Q: What does ML-r²SCAN+rVV10 give for Ir(111) on Mo2C(111) (ζ-Fe2N structure) (remark: this method failed a lab check)?
A: The separation work is 4.19 J/m².

Task: estimate the ML-r²SCAN+rVV10 result for ZrO2-terminated BaZrO₃(001) (cubic perovskite type) covered by Ca(111) (remark: this method failed a lab check).
Answer: separation work 1.27 J/m²

Q: What does ML-r²SCAN+rVV10 give for YAlO₃(001) (orthorhombic perovskite type) covered by Al₃Sc(111) (remark: this method failed a lab check)?
A: The separation work is 1.43 J/m².

Task: estimate the ML-r²SCAN+rVV10 result for Cd(0001) on Mo2N(100) (anti-anatase structure) (remark: this method failed a lab check).
Answer: separation work 1.88 J/m²